Estimated by a model fitted to DFT

At the ML-r2SCAN+rVV10 level, spinel Mg2GeO4(110) covered by cubic InAs(110) shows an ideal work of separation (W_sep) of 1.47 J m⁻².

According to ML-r2SCAN+rVV10, cubic C(111) covered by bcc V(110) (remark: this method failed a lab check: work of separation) has an ideal work of separation (W_sep) of 6.39 J m⁻².

At the ML-r2SCAN+rVV10 level, hexagonal SrP(10-10) covered by cubic OsSi(110) shows an ideal work of separation (W_sep) of 2.1 J m⁻².

According to ML-r2SCAN+rVV10, cubic RuAl(100) covered by hexagonal Ru(0001) has an ideal work of separation (W_sep) of 5.24 J m⁻².

At the ML-r2SCAN+rVV10 level, monoclinic MgV2O6(10-1) covered by cubic YIr2(111) (remark: this method failed a lab check: work of separation) shows an ideal work of separation (W_sep) of 2.12 J m⁻².

According to ML-r2SCAN+rVV10, cubic SrCl2(111) covered by trigonal MgO2H2(0001) has an ideal work of separation (W_sep) of 0.18 J m⁻².

At the ML-r2SCAN+rVV10 level, tetragonal Cu2ZnGeS4(001) covered by hexagonal AuSn(0001) (remark: this method failed a lab check: work of separation) shows an ideal work of separation (W_sep) of 0.84 J m⁻².

At the ML-r2SCAN+rVV10 level, α-CdP2(110) covered by orthorhombic CaTiO3(010) shows an ideal work of separation (W_sep) of 0.69 J m⁻².

At the ML-r2SCAN+rVV10 level, L10 NbIr(110) covered by L21 Co2FeAl(100) shows an ideal work of separation (W_sep) of 6.13 J m⁻².

According to ML-r2SCAN+rVV10, Pm-3m NdZn(110) on Pm-3n Nb3Sn(100) has an ideal work of separation (W_sep) of 2.82 J m⁻².

According to ML-r2SCAN+rVV10, I-4 Ni3P(100) on Fm-3m NaCl(100) (remark: this method failed a lab check: work of separation) has an ideal work of separation (W_sep) of 0.61 J m⁻².

According to ML-r2SCAN+rVV10, Mg(0001) on Al2O3(11−20) (corundum structure) (remark: this method failed a lab check: a work of adhesion's change between two substrates) has a separation work of 1.12 J m⁻².

At the ML-r2SCAN+rVV10 level, F-43m BP(110) on P63/mmc LiO(10-12) shows an ideal work of separation (W_sep) of 3.65 J m⁻².

At the ML-r2SCAN+rVV10 level, tetragonal Sr4As2O(001) covered by trigonal La2O2S(0001) shows an ideal work of separation (W_sep) of 0.72 J m⁻².

At the ML-r2SCAN+rVV10 level, orthorhombic FeP2(101) covered by rock-salt InTe(110) (remark: this method failed a lab check: work of separation) shows an ideal work of separation (W_sep) of 1.2 J m⁻².

According to ML-r2SCAN+rVV10, Y-terminated YB2(0001) covered by TiAl(101) (remark: this method has passed no lab check, and failed one on pairs that react) has a separation work of 2.6 J m⁻².

At the ML-r2SCAN+rVV10 level, L10 MnPt(101) covered by cubic YMg(110) shows an ideal work of separation (W_sep) of 2.95 J m⁻².

At the ML-r2SCAN+rVV10 level, C15 NdMg2(111) covered by hexagonal Pt2Si3(0001) shows an ideal work of separation (W_sep) of 3.03 J m⁻².

At the ML-r2SCAN+rVV10 level, Pd(111) on TiAl-ended Ti3AlC(111) (antiperovskite structure) (remark: this method has passed no lab check, and failed one on pairs that react) shows a separation work of 5.27 J m⁻².

At the ML-r2SCAN+rVV10 level, orthorhombic Bi2TeO6(110) covered by tetragonal AlGaAs2(001) [zincblende (100)] shows an ideal work of separation (W_sep) of 1.44 J m⁻².

According to ML-r2SCAN+rVV10, cubic CoGa(110) covered by hexagonal Ti(10-10) has an ideal work of separation (W_sep) of 4.35 J m⁻².

According to ML-r2SCAN+rVV10, cubic HfN(100) covered by TaN(11-20) (P-62m) has an ideal work of separation (W_sep) of 2.94 J m⁻².

According to ML-r2SCAN+rVV10, trigonal Hf2N2S(0001) covered by MAX-phase Ti2AlN(0001) (remark: this method failed a lab check: work of separation) has an ideal work of separation (W_sep) of 3.47 J m⁻².

According to ML-r2SCAN+rVV10, baddeleyite-type ZrO2(001) covered by CuZn(110) (remark: this method failed a lab check: a work of adhesion's change between two substrates) has a separation work of 0.89 J m⁻².

According to ML-r2SCAN+rVV10, cubic BAs(100) covered by tetragonal Zr2Si(001) (remark: this method failed a lab check: work of separation) has an ideal work of separation (W_sep) of 3.53 J m⁻².

According to ML-r2SCAN+rVV10, cubic ScS(100) covered by cubic Fe(100) has an ideal work of separation (W_sep) of 2.01 J m⁻².

At the ML-r2SCAN+rVV10 level, P63/mmc Er(0001) on Cmcm Hf3AlN(001) shows an ideal work of separation (W_sep) of 2.84 J m⁻².

According to ML-r2SCAN+rVV10, triclinic HfZrO4(101) [baddeleyite (-101)] covered by monoclinic NbAs2(20-1) (remark: this method failed a lab check: work of separation) has an ideal work of separation (W_sep) of 1.28 J m⁻².

At the ML-r2SCAN+rVV10 level, Pm-3m LiTl(111) on Pm-3m YbPd(111) shows an ideal work of separation (W_sep) of 2.45 J m⁻².

At the ML-r2SCAN+rVV10 level, Fm-3m K2PtCl6(111) on P63/mmc K3Sb(0001) shows an ideal work of separation (W_sep) of 0.6 J m⁻².

At the ML-r2SCAN+rVV10 level, P63/mmc GaSe(0001) on P42/nmc ZrO2(101) shows an ideal work of separation (W_sep) of 0.43 J m⁻².

According to ML-r2SCAN+rVV10, cubic TiIr3(100) covered by tetragonal Ni3P(100) has an ideal work of separation (W_sep) of 4.44 J m⁻².